ML estimates

According to ML-r2SCAN with HSE06 band edges, a missing O atom in C8H12O2S in P21, no. 4 (optimal growth conditions for forming the defect) (remark: further charges may be stable) has a formation energy (E_F = E_g/2) of 0.67 eV. According to an ML model of the study of a defect (r2SCAN, against HSE06's band edges), C on Ge's site in ZnGeP2 in I-42d (remark: further charges may be stable) has an E_form (mid-gap Fermi level, growth conditions favoring the defect) of 2.01 eV.